Surrogate-model predictions

1. interface between Pt (001) and Ti-terminated Ti2AlC (0001): ML-predicted r2SCAN+rVV10 (remark: this method has passed no lab check, and failed one on pairs that react) work of interfacial separation per unit area 6.88 J m⁻²
2. TiSi2 (021) [Cmcm] on AlP (110) [F-43m]: ML-predicted r2SCAN+rVV10 (remark: this method failed a lab check: work of separation) interface separation energy 1.39 J m⁻²